Surrogate-model predictions

Calculations on the AgBr(100)/Ba₂ZrO₄(001) interface with ML-predicted r2SCAN+rVV10 yield an ideal work of separation of 0.89 J m⁻². Calculations on Ag(111) on MgSiN2(100) (β-NaFeO2 structure) with ML-predicted r2SCAN+rVV10 (remark: this method failed its lab check) yield an ideal work of separation of 1.29 J m⁻².